Surrogate-model predictions

compound  space group  case  method  remark  result
4H-SiC  P63mc  Ca on C's site next to interstitial Cl  surrogate HSE06  -  pairing energy for Ca$_{C}^{-2}$ + Cl$_{i}^{+1}$ -> (Ca$_{C}$-Cl$_{i}$)$^{-1}$ (positive if bound) 1.96 eV
ZrSiO4  I41/amd  Be on Zr's site next to Te on O's site  ML-estimated HSE06  -  pairing energy for Be$_{Zr}^{-2}$ + Te$_{O}^{+2}$ -> (Be$_{Zr}$-Te$_{O}$)$^{0}$ (positive if bound) 3.63 eV
CdTe (cadmium telluride)  -  Br interstitial migration, q=+1  estimated r2SCAN  -  migration barrier 0.81 eV
alpha-quartz silica  P3$_{2}$21  Sn–vacancy defect pair (SnSi–VSi)  ML-estimated HSE06  shallow levels aren't counted  (-4/-2) transition level above the valence band 5.72 eV